A fitted model's guesses for materials that may not exist.

Calculations on NdHo3Te6 [P21/m] with ML-r²SCAN yield an electron band mass of 0.56 mₑ.
Calculations on NiCoCrO4 [P4122] with ML-r²SCAN+U (remark: without LO-TO splitting) yield a top zone-centre optical mode of 667 cm^-1.
With ML-r²SCAN, we obtain for a neutral Sn vacancy defect (Vac_Sn) in Pt₃SnGaIn₇Al [F-43m, #216] (in the tin-rich limit) a formation enthalpy of 0.71 eV.
With ML-r²SCAN, we obtain for Ir₃Ni₂₁Fe₁₄Zn₂(010) surface [Fdd2, #43] a vacuum work function of 4.71 eV.